Estimated by a model fitted to DFT

β-Ga₂O₃, pair made of a substitutional P impurity at the Ga site and a substitutional In impurity at the Ga site; ML-DFT-HSE06; binding energy (positive if they attract) (Fermi level at the conduction band's bottom) 0.14 eV
2H-AlN, pair made of O in an interstitial position and a substitutional P impurity at the Al site; ML-predicted DFT-HSE06; binding energy (positive if they attract) (P_Al(0) + O_i(-2) → P_Al–O_i(-2)) 1.11 eV
h-BN, pair made of a missing N atom and a substitutional Ti impurity at the B site; ML-estimated DFT-HSE06; binding energy (positive if they attract) (Ti_B(0) + v_N(+1) → Ti_B–v_N(+1)) 2.92 eV
4H-SiC, pair made of a substitutional O impurity at the Si site and a substitutional Be impurity at the Si site; ML-estimated DFT-HSE06; binding energy (positive if they attract) (Fermi level at the conduction band's bottom) 0.26 eV
theta-Al₂O₃, pair made of a substitutional Y impurity at the Al site and a substitutional Be impurity at the Al site; ML-estimated DFT-HSE06; binding energy (positive if they attract) (Be_Al(0) + Y_Al(0) → Be_Al–Y_Al(0)) 0.4 eV
α-quartz SiO2 (space group P3221), Sc on Si's site next to Se on O's site; estimated DFT-HSE06; binding energy (positive if they attract) (Sc_Si(+1) + Se_O(+1) → Sc_Si–Se_O(+2)) 4.08 eV
tetragonal TiSrO₃, pair made of Ni in an interstitial position and a substitutional P impurity at the Ti site; estimated DFT-HSE06; binding energy (positive if they attract) (Fermi level at mid-gap) 0.3 eV
α-GaN, pair made of F in an interstitial position and a substitutional Nb impurity at the Ga site; ML-predicted DFT-HSE06; binding energy (positive if they attract) (Nb_Ga(+1) + F_i(-1) → Nb_Ga–F_i(0)) 1 eV
wurtzite ZnO (space group No. 186), pair made of Li in an interstitial position and a substitutional Sn impurity at the Zn site; surrogate DFT-HSE06; binding energy (positive if they attract) (Sn_Zn(+1) + Li_i(+1) + e⁻ → Sn_Zn–Li_i(+1)) 0.06 eV
ZrSiO₄ (space group No. 141), pair made of a substitutional F impurity at the O site and a substitutional F impurity at the O site; surrogate DFT-HSE06; binding energy (positive if they attract) (F_O(-1) + F_O(+1) → F_O–F_O(0)) 1.16 eV
ceria (CeO₂), pair made of a substitutional Ta impurity at the Ce site and a substitutional Si impurity at the Ce site; ML-DFT-HSE06; binding energy (positive if they attract) (Si_Ce(+1) + Ta_Ce(+1) → Si_Ce–Ta_Ce(+2)) 0.35 eV
diamond-cubic Ge (space group Fd-3m), Zn on Ge's site next to interstitial K; ML-estimated DFT-HSE06; binding energy (positive if they attract) (Fermi level at the conduction band's bottom) 0.71 eV